Output of a DFT surrogate for possibly hypothetical materials (not first-principles results).

crystal & symmetry & case & method & remark & result \\
\hline
(01$\bar{1}$1) trigonal Co$_{2}$NiGe$_{6}$ surface & P$\bar{3}$m1, #164 & - & ML-r²SCAN & - & adsorption energy of H by r2SCAN -0.06 eV \\
SnCuLa$_{3}$Se$_{7}$ & #173 & Zr-on-La substitution & ML-r2SCAN+rVV10 with HSE06 band edges & further charges may be stable & transition level above valence band (+1/0) 1.65 eV \\
(210) cubic MgZnSn surface & F$\bar{4}$3m, #216 & - & ML-r²SCAN & - & surface energy 0.81 J/m2 \\
BaCaSi2O6 & Amm2 & - & ML-r2SCANh & - & electronic permittivity 2.73 \\
glassy AlBSiO$_{x}$ (Al:B:Si = 79:12:9) & - & - & ML-r2SCAN+rVV10 & a learned potential made the glass & density 2.97 g/cm³ \\
(211) cubic Sc$_{3}$Ni$_{6}$Si$_{2}$ surface & Im$\bar{3}$m, #229 & - & ML-r²SCAN & - & work function 3.83 eV \\
monoclinic Mg(C$_{2}$H$_{4}$)$_{2}$(BH$_{4}$)$_{2}$ & C2/m, #12 & - & ML-r2SCAN+rVV10 & - & shear modulus 6.7 GPa \\
amorphous Hf78Lu12La10 oxide & - & - & ML-r2SCAN+rVV10 & a learned potential made the glass & Young's modulus 135 GPa \\